Estimates for ideal, clean interfaces

Formula & Functional & Remark & Work of separation [J/m²] \\
\hline
Fm$\bar{3}$m Al(110)/Pna2$_{1}$ ZnCl$_{2}$(100) & ML-estimated r2SCAN+rVV10 & this method failed a lab check: work of separation & 0.74 \\
P6$_{3}$mc PbI$_{2}$(0001)/Fm$\bar{3}$m SnTe(111) & ML-estimated r2SCAN+rVV10 & - & 0.24 \\
Pm$\bar{3}$m NbIr$_{3}$(111)/C2/c Pd$_{5}$B$_{2}$(100) & ML-estimated r2SCAN+rVV10 & - & 4.34 \\
Cmcm Pd$_{3}$S(111)/P6$_{3}$/mmc Hf(0001) & ML-estimated r2SCAN+rVV10 & - & 4.44 \\
P$\bar{6}$m2 GaSe(0001)/Fm$\bar{3}$m Mg$_{2}$Si(111) & ML-estimated r2SCAN+rVV10 & - & 0.36 \\
Pm$\bar{3}$n V$_{3}$Sn(110)/Pnma Ni$_{2}$Ge(100) & ML-estimated r2SCAN+rVV10 & - & 4.48 \\
Pm$\bar{3}$m NdCd(111)/Imm2 SrSi$_{6}$N$_{8}$(010) & ML-estimated r2SCAN+rVV10 & this method failed a lab check: work of separation & 1.96 \\
R$\bar{3}$m B$_{13}$C$_{2}$(0001)/Pm$\bar{3}$m Pd$_{3}$Sn(100) & ML-estimated r2SCAN+rVV10 & - & 3.88 \\
Pnma Sb$_{2}$S$_{3}$(100)/P$\bar{1}$ HfZrO$_{4}$(001) [baddeleyite (001)] & ML-estimated r2SCAN+rVV10 & - & 0.45 \\
Pnma SrNbO$_{3}$(010)/F$\bar{4}$3m VFeSb(100) & ML-estimated r2SCAN+rVV10 & this method failed a lab check: work of separation & 2.34 \\
film of Co(0001) on RuB$_{2}$(210) (ruthenium diboride structure) & ML-estimated r2SCAN+rVV10 & this method has passed no lab check, and failed one on pairs that react & 3.87 \\
P$\bar{3}$m1 BaMg$_{2}$Sb$_{2}$(0001)/C2/m As$_{2}$Te$_{3}$(001) & ML-estimated r2SCAN+rVV10 & - & 0.46 \\
Pm$\bar{3}$m LuMg(110)/Pna2$_{1}$ LiB$_{3}$O$_{5}$(100) & ML-estimated r2SCAN+rVV10 & this method failed a lab check: work of separation & 1.39 \\
Pbcn FeAl$_{3}$Si$_{2}$(001)/I4/mcm Ta$_{2}$B(001) & ML-estimated r2SCAN+rVV10 & - & 4.33 \\
film of Pt(001) on TiB(101) (FeB structure) & ML-estimated r2SCAN+rVV10 & this method has passed no lab check, and failed one on pairs that react & 5.15 \\
P6$_{3}$/mmc V$_{2}$AlC(0001)/P6$_{3}$/mmc AlTi$_{4}$N$_{3}$(0001) & ML-estimated r2SCAN+rVV10 & - & 5.63 \\